Estimated by a model fitted to DFT

litharge-type SnO, K in interstitial configuration in the +1 charge state / ML-estimated r2SCAN / diffusion barrier 0.61 eV
GaN (space group P63mc), interstitial Ru atoms with charge +1, wurtzite / ML-r2SCAN / migration barrier 1.49 eV
SiC (space group P63mc), vacancy-assisted N on C sites (with V_C) with charge -2, 4H / ML-predicted r2SCAN / migration barrier 3.73 eV
ZnTe, interstitially diffusing Fe, q = +2, zinc-blende / surrogate r2SCAN / migration barrier 0.55 eV
Ge (space group Fd-3m), Mo migration by the interstitial mechanism, diamond-cubic, charge +2 / ML-r2SCAN / migration enthalpy 1.17 eV
C (space group Fd-3m), +3 state of Mn in interstitial configuration, diamond-cubic / ML-HSE06 / migration barrier 2.33 eV
In2O3, As_In + V_In complex [-3], bixbyite / estimated HSE06 / rate-limiting migration barrier 2.43 eV
Si2N2O (space group Cmc21), interstitial Ru diffusion, orthorhombic, charge +2 / ML-estimated r2SCAN / diffusion barrier 0.76 eV
YOF, As(i)(+5), rhombohedral / estimated r2SCAN / kinetic barrier to long-range diffusion 2.42 eV
fcc Rh, vacancy-assisted Te on Rh sites (with V_Rh) / estimated r2SCAN / activation energy for migration 1.77 eV
β-Si3N4, C on interstitial sites in the -2 charge state / estimated HSE06 / kinetic barrier to long-range diffusion 1.23 eV
crystalline InGaZnO4, with Ga and Zn ordered in rows, +2 state of diffusing Ti interstitials / ML-predicted HSE06 / rate-limiting migration barrier 1.12 eV
GeO2 (space group P3121), N in interstitial configuration with charge -3, α-quartz / surrogate r2SCAN / migration enthalpy 1.62 eV
SnO2, interstitial Mo atoms [+4], rutile / estimated r2SCAN / migration barrier 1.41 eV
CaF2, Ca-site Y with an adjacent Ca vacancy in the -1 charge state, fluorite-type / ML-estimated r2SCAN / activation energy for migration 2.83 eV
CdTe (space group F-43m), Mo migration by the interstitial mechanism, zinc-blende, charge +4 / estimated HSE06 / energy barrier for diffusion (excluding formation) 1.42 eV
Sc2O3 (space group Ia-3), interstitial Sb, q = +5, bixbyite / estimated r2SCAN / migration enthalpy 2.5 eV
LaAlO3, interstitially diffusing Ge in the -2 charge state, rhombohedral / ML-HSE06 / migration barrier 1.12 eV
BeO (space group P63mc), Re migration by the vacancy mechanism, wurtzite, on Be's site, paired with a vacancy of Be, charge +3 / ML-predicted HSE06 / diffusion barrier 3.02 eV
AlAs, +3 state of vacancy-assisted Cl on As sites (with V_As), zinc-blende / ML-HSE06 / migration enthalpy 2.4 eV
BAs, Y_B bound to a nearest-neighbour B vacancy carrying total charge +1, zinc-blende / estimated r2SCAN / migration barrier 4.13 eV
α-Al2O3, mobile interstitial W [+4] / surrogate r2SCAN / hopping barrier for long-range diffusion 4.01 eV
bixbyite Y2O3, interstitial W [+1] / surrogate r2SCAN / hopping barrier for long-range diffusion 1.83 eV
HfO2 (space group P21/c), Fe_i in charge state +1, monoclinic / ML-estimated r2SCAN / activation energy for migration 2.9 eV